A fitted model's guesses (not calculations).

[ML-r2SCAN] NaOsO3 (R-3): valence-band hole effective mass = 4.3 m_e
[ML-r2SCAN] Sc7Br10 (No. 12): valence-band hole effective mass = 6.0 m_e